# Predictions of a model fitted to DFT for possibly hypothetical materials

With ML-DFT-r2SCAN, we obtain for ZrNi3 on AlSb(001) an interface energy E_int of 0.74 J m-2.
With ML-DFT-r2SCAN, we obtain for H-terminated diamond(100) covered by WNi4 an interface energy E_int of 2.65 J m-2.
Calculations on Ti3Ga on 3C-SiC(001) with ML-DFT-r2SCAN yield an interface energy E_int of 1.36 J m-2.
Calculations on InAs(100) covered by RhGa with ML-DFT-r2SCAN yield an interface energy E_int of 0.93 J m-2.